Surrogate-model predictions

surrogate DFT-HSE06 run on germanium, gallium–chlorine complex (GaGe–ClGe) finished: binding energy E_b (isolated defects minus complex) for neutral pair from neutral constituents = 1.58 eV
ML-DFT-HSE06 run on gallium(III) nitride, yttrium–arsenic complex (YGa–AsN) finished: binding energy E_b (isolated defects minus complex) for neutral pair from neutral constituents = -0.37 eV
ML-predicted DFT-HSE06 run on rhombohedral LaAlO3 (space group R-3c), interstitial Cl next to interstitial Fe finished: binding energy E_b (isolated defects minus complex) for (Cl_i–Fe_i)^• formed from Cl_i^× + Fe_i^• = 0.6 eV
ML-DFT-HSE06 run on rutile GeO2 (space group P42/mnm), Be on Ge's site next to Mg on Ge's site finished: binding energy E_b (isolated defects minus complex) for E_F at the VBM = 1.1 eV
ML-predicted DFT-HSE06 run on zinc-blende CdTe (space group F-43m), Mn on Cd's site next to interstitial Cr finished: binding energy E_b (isolated defects minus complex) for E_F at the VBM = -0.05 eV
ML-predicted DFT-HSE06 run on zinc-blende GaAs (space group F-43m), Al on Ga's site next to Br on As's site finished: binding energy E_b (isolated defects minus complex) for neutral pair from neutral constituents = 0.26 eV
ML-estimated DFT-HSE06 run on indium gallium zinc oxide (space group P2/m, no. 10), hafnium–beryllium complex (HfGa–BeZn), alloy with ordered site occupancy finished: binding energy E_b (isolated defects minus complex) for (Be_Zn–Hf_Ga)^• formed from Be_Zn^× + Hf_Ga^• = 0.18 eV
estimated DFT-HSE06 run on A-lanthanum(III) oxide, lithium–molybdenum complex (Li_i–Mo_La) finished: binding energy E_b (isolated defects minus complex) for neutral pair from neutral constituents = 1.19 eV
surrogate DFT-HSE06 run on 2H-molybdenum(IV) sulfide (space group P6_3/mmc, no. 194), barium–arsenic complex (BaMo–AsMo) finished: binding energy E_b (isolated defects minus complex) for neutral pair from neutral constituents = 1.19 eV
ML-predicted DFT-HSE06 run on beta-Si3N4 (space group P63/m), Be on Si's site next to Fe on Si's site finished: binding energy E_b (isolated defects minus complex) for (Be_Si–Fe_Si)^• formed from Be_Si^× + Fe_Si^• = 0.78 eV
surrogate DFT-HSE06 run on cassiterite (stannic oxide), antimony–calcium complex (SbSn–CaSn) finished: binding energy E_b (isolated defects minus complex) for E_F at the VBM = -0.05 eV
ML-DFT-HSE06 run on wurtzite ZnO (space group P63mc), Ca on Zn's site next to interstitial Ni finished: binding energy E_b (isolated defects minus complex) for (Ca_Zn–Ni_i)^• formed from Ca_Zn^× + Ni_i^• = 0.12 eV